Within ML-DFT-r2SCAN, Ti₈AlGe₃C [P6₃/mmc] is found to have a C11 of 270 GPa.